Calculated results with some random noise added

compound, space group, system, functional, result
Si3N4, -, "mobile interstitial Br with charge +1, β-phase", approximate r2SCAN, migration barrier (along [0 0 1]) 0.02 eV
TiO2, -, "Si_Ti + V_Ti complex [-4], anatase", approximate r2SCAN, migration barrier (along [1 0 0]) 2.26 eV
SnO, P4/nmm, "+1 state of Cl_i, tetragonal", approximate r2SCAN, migration enthalpy (within the (0 0 1) plane) 1.13 eV
Si, Fd-3m, "Ta migration by the interstitial mechanism, diamond-cubic, charge +1, unpaired electrons: 2", approximate r2SCAN, kinetic barrier to long-range diffusion (in all three dimensions) 2.95 eV
In2O3, -, "S in interstitial configuration in the +2 charge state, bixbyite", approximate r2SCAN, migration barrier (in all three dimensions) 1.43 eV
SiC, -, "+1 state of B on the C site paired with a C vacancy, 3C", approximate HSE06, kinetic barrier to long-range diffusion (in all three dimensions) 5.37 eV